compound, symmetry, system, method, isotopically pure lattice thermal conductivity [W/(m K)]
monoclinic Mg2Ta2TiO8, "C2/c, monoclinic", T = 300 K, ML-r2SCAN+U, 5.0
monoclinic Na2LiIrO4, "P2/m, monoclinic", T = 300 K, ML-r2SCAN, 7.4